ML-r²SCAN predicts that the BeTe(110)–Hf2Au interface has an interfacial energy per unit area (γ_int) of 0.64 J/m².

ML-r²SCAN gives the β-Ga2O3(001)–Ti2Pd3 interface an interfacial energy per unit area (γ_int) of -1.30 J/m².